Values estimated by a neural network for real and hypothetical materials.

ML-r2SCAN meta-GGA gives rhombohedral P3Se4 (R-3m, #166) an intrinsic resistivity at 300 K of 51 μΩ·cm. ML-r2SCAN meta-GGA gives a (10-10) slab of hexagonal TiCu3Al2 (P63/mmc, #194) a r²SCAN adsorption energy of H2O of -0.85 eV. ML-r2SCAN meta-GGA predicts that orthorhombic La2Mg2ZrCr4Ir9 (Pmm2, #25) has a bulk modulus K of 167 GPa. ML-r2SCAN+rVV10 with HSE06 band edges gives a Ca2V2O7(001)/Ba3Nb2O8(01-12) heterostructure a valence band step from Ba3Nb2O8 to Ca2V2O7 of -0.24 eV. ML-r2SCAN+rVV10 gives amorphous 66.3SrO·20.5La2O3·13.3ZrO2 (remark: a learned potential made the glass) a mass density (ρ) of 5.12 g/cm³. ML-r2SCAN+rVV10 with HSE06 band edges gives a MgCl2(0001)/CsPbCl3(110) heterostructure a valence band step from CsPbCl3 to MgCl2 of -3.62 eV. ML-r2SCAN meta-GGA predicts that tetragonal Sr7SiPt7W2 (P4/n, #85) has a formation energy from the elements of -0.69 eV per atom. ML-r2SCAN+U gives rhombohedral lanthanum ferroborate (R32, #155) (evaluated at temperature T = 300 K) a κ_L (isotopically pure) of 3.9 W/(m·K). an ML model of a learned potential gives a-Ge19Si8S73 a mass density (ρ) of 2.07 g/cm³. ML-DD-RSH-CAM gives an O vacancy in cubic lutetium sesquioxide (remark: further charges may be stable) a transition level ε(0/-) measured from the VBM of 6.56 eV. ML-HSE06 hybrid DFT gives Ge-site Sb in orthorhombic Ru2Ge3 (remark: further charges may be stable) a transition level ε(+/0) measured from the VBM of 0.85 eV. ML-r2SCAN meta-GGA predicts that a (001) slab of triclinic Ti2Nb2Zn2GaRh (P-1, #2) has a specific surface energy of 1.97 J m⁻². ML-r2SCAN meta-GGA predicts that tetragonal CaPd2Si2 (I4/mmm, #139) has an intrinsic resistivity at 300 K of 16.3 μΩ·cm. ML-r2SCAN+U+rVV10 gives hexagonal Li15Ti2O20 (P63mc, #186) a predicted energy gap of 1.34 eV. ML-r2SCAN+rVV10 with HSE06 band edges predicts that a SrSe(100)/YFeO3(100) heterostructure has a valence band step from YFeO3 to SrSe of 1.58 eV. ML-r2SCAN meta-GGA gives the a-SiO2/a-HfO2 interface with Mg–Ti oxide interlayer (cation ratio 50:50) (remark: a learned potential made the glass; this method failed a lab check; the HfO2 is largely crystalline) a threshold-voltage change (ΔV_TH) of -0.180 V.